Output of a DFT surrogate (not simulated directly).

Crystal & Method & Remark & Work of interfacial separation [J/m²] \\
\hline
P2/c ScTaO4(110) on I-42d CuGaSe2(101) & ML-r²SCAN+rVV10 & this method failed a lab check & 0.60 \\